Machine-learning estimates, not calculations

When the fcc Rh(111)/tetragonal CuAl2(101) interface is calculated with surrogate r²SCAN+rVV10, the work of separation is 4.46 J/m².

We ran surrogate r²SCAN+rVV10 on the trigonal CaCd2P2(0001)/rhombohedral TlSbTe2(0001) interface and found that its work of separation is 0.41 J/m².

When Im-3m Ta(100) on R3m GeTe(11-20) is calculated with surrogate r²SCAN+rVV10 (remark: this method failed a lab check: work of separation), the work of separation is 3.25 J/m².

When the fcc Au(111)/tetragonal BaMoO4(001) interface is calculated with surrogate r²SCAN+rVV10 (remark: this method failed a lab check: work of separation), the work of separation is 0.51 J/m².